Surrogate-model predictions

ML-predicted r2SCAN+rVV10 predicts that Im-3m K(111) on P63/mmc GaS(0001) (remark: this method failed a lab check: work of separation) has a work of separation per unit area of 0.6 J/m2. ML-predicted r2SCAN+rVV10 gives orthorhombic V2C (010) deposited on cubic FeCo (110) a work of separation per unit area of 4.6 J/m2. ML-predicted r2SCAN+rVV10 predicts that Ag(111) on CaCO3(10−14) (calcite structure) (remark: this method failed a lab check: a work of adhesion's change between two substrates) has an interface separation energy of 0.5 J/m2. ML-predicted r2SCAN+rVV10 predicts that orthorhombic CdP2 (010) deposited on HfO2 (100) (Pca21) has a work of separation per unit area of 0.7 J/m2. ML-predicted r2SCAN+rVV10 gives Pnma Fe3C(010) on P63/mmc SrAgP(0001) (remark: this method failed a lab check: work of separation) a work of separation per unit area of 2.2 J/m2. ML-predicted r2SCAN+rVV10 predicts that Pbcn V2C(110) on P4/nmm HfSiS(001) has a work of separation per unit area of 2.4 J/m2. ML-predicted r2SCAN+rVV10 gives cubic C (111) deposited on cubic TaRuSb (110) a work of separation per unit area of 4.3 J/m2. ML-predicted r2SCAN+rVV10 gives orthorhombic ZrGe (110) deposited on trigonal SrZn2P2 (10-11) (remark: this method failed a lab check: work of separation) a work of separation per unit area of 1 J/m2. ML-predicted r2SCAN+rVV10 gives cubic Rh (100) deposited on tetragonal ZnGa2Te4 (100) (remark: this method failed a lab check: work of separation) a work of separation per unit area of 2.3 J/m2. ML-predicted r2SCAN+rVV10 predicts that orthorhombic TaNi3 (001) deposited on cubic ScS (100) has a work of separation per unit area of 2.2 J/m2. ML-predicted r2SCAN+rVV10 predicts that P63/mmc Cd(0001) on Pm-3m YB6(110) has a work of separation per unit area of 1.3 J/m2. ML-predicted r2SCAN+rVV10 gives trigonal PdTe2 (0001) deposited on hexagonal V2GaC (0001) a work of separation per unit area of 2.9 J/m2. ML-predicted r2SCAN+rVV10 gives F-43m GaAs(110) on Fm-3m Li2Te(110) a work of separation per unit area of 0.4 J/m2. ML-predicted r2SCAN+rVV10 predicts that tetragonal K2PdCl4 (001) deposited on cubic K2PdCl6 (100) has a work of separation per unit area of 0.6 J/m2. ML-predicted r2SCAN+rVV10 gives orthorhombic CdP2 (100) deposited on orthorhombic CaTiO3 (010) a work of separation per unit area of 0.8 J/m2. ML-predicted r2SCAN+rVV10 gives cubic Pd (111) deposited on trigonal Co2AlSi2 (11-20) a work of separation per unit area of 4.1 J/m2. ML-predicted r2SCAN+rVV10 predicts that cubic ZrRu (100) deposited on cubic Sc3InN (110) has a work of separation per unit area of 3.3 J/m2. ML-predicted r2SCAN+rVV10 predicts that cubic Au (100) deposited on rhombohedral LiCoO2 (10-14) (remark: this method failed a lab check: work of separation) has a work of separation per unit area of 1.1 J/m2. ML-predicted r2SCAN+rVV10 gives Fm-3m Ac(100) on I-4 Ni3P(110) a work of separation per unit area of 2.7 J/m2. ML-predicted r2SCAN+rVV10 gives hexagonal SrAgP (10-10) deposited on orthorhombic Ca2Si (001) a work of separation per unit area of 1 J/m2. ML-predicted r2SCAN+rVV10 predicts that Au(001) on HfSi(210) (FeB structure) (remark: this method has passed no lab check, and failed one on pairs that react) has an interface separation energy of 2.8 J/m2. ML-predicted r2SCAN+rVV10 predicts that cubic MgAu (100) deposited on trigonal Te (10-10) (remark: this method failed a lab check: work of separation) has a work of separation per unit area of 1.7 J/m2. ML-predicted r2SCAN+rVV10 gives cubic YPt2 (110) deposited on cubic Nb3Pt (110) a work of separation per unit area of 4.8 J/m2. ML-predicted r2SCAN+rVV10 predicts that trigonal Sc2C (0001) deposited on cubic NaBr (100) (remark: this method failed a lab check: work of separation) has a work of separation per unit area of 0.5 J/m2. ML-predicted r2SCAN+rVV10 gives hexagonal Ti (0001) deposited on rhombohedral RbDyO2 (0001) (remark: this method failed a lab check: work of separation) a work of separation per unit area of 0.4 J/m2. ML-predicted r2SCAN+rVV10 predicts that rhombohedral PtTe (0001) deposited on trigonal SrSb2O6 (10-11) (remark: this method failed a lab check: work of separation) has a work of separation per unit area of 0.4 J/m2. ML-predicted r2SCAN+rVV10 predicts that Im-3m Na(100) on Fddd TiSi2(001) has a work of separation per unit area of 0.8 J/m2. ML-predicted r2SCAN+rVV10 gives tetragonal IrO2 (110) deposited on monoclinic Ni3Sn4 (100) a work of separation per unit area of 2.4 J/m2. ML-predicted r2SCAN+rVV10 predicts that hexagonal ZnS (0001)A deposited on trigonal MgBr2 (0001) has a work of separation per unit area of 0.1 J/m2. ML-predicted r2SCAN+rVV10 gives P4/mmm TiAl(001) on P4/nmm BiOF(001) (remark: this method failed a lab check: work of separation) a work of separation per unit area of 2.5 J/m2. ML-predicted r2SCAN+rVV10 gives tetragonal CuAu (001) deposited on orthorhombic BaCu2S2 (100) (remark: this method failed a lab check: work of separation) a work of separation per unit area of 2.4 J/m2. ML-predicted r2SCAN+rVV10 gives P-6m2 WC(10-11) on Pbam Bi2Al4O9(010) (remark: this method failed a lab check: work of separation) a work of separation per unit area of 1.6 J/m2.